Output of a DFT surrogate for possibly hypothetical materials (not first-principles results).

[ML-DFT-r2SCAN] CoMnSb₆ (C2/m): V/N = 25 Å^3/atom
[ML-DFT-r2SCAN] Ba₈O₁₈Pd₄Sc₃ (Pm3̄m): V/N = 15 Å^3/atom